Formula; Symmetry; Functional; DOS at EF [per eV per atom]
Sc2MgZr; Pmmn, no. 59; ML-r2SCAN; 0.83
V8Ge2C3Sr3; P-3m1; ML-r2SCAN; 0.527
Y3PdAl; P42/mnm, no. 136; ML-r2SCAN; 0.76
Sc8Cu12B4S15O12; P3m1; ML-r2SCAN+rVV10; 0.236